These calculated values have been blurred a little, so none is exact

compound  system  theory  remark  neutral-state association energy [eV]
monoclinic HfO2  complex of a Sr atom occupying a Hf site and a Cu_i interstitial  approximate HSE06  the host may rearrange around Sr_Hf(0)  6.33